Rough figures, taken from calculations and perturbed at random

When W on Hf's site next to a vacancy of O in monoclinic HfO2 is calculated with approximate HSE06, the binding energy (attraction positive) for W_Hf(0) + v_O(+2) → W_Hf–v_O(+2) is 0.14 eV.